Machine-learning estimates, not calculations

compound; method; remark; work of separation [J/m²]
rhombohedral Ga2O3(0001) grown on SrIn2P2(0001); estimated r2SCAN+rVV10; -; 1.3
Hf(10-11) grown on K2SO4(100); estimated r2SCAN+rVV10; this method failed a lab check: work of separation; 0.8
Al(100) grown on K2PdCl4(100); estimated r2SCAN+rVV10; this method failed a lab check: work of separation; 0.2
Ta2C(0001) grown on YGe3(001); estimated r2SCAN+rVV10; -; 3.6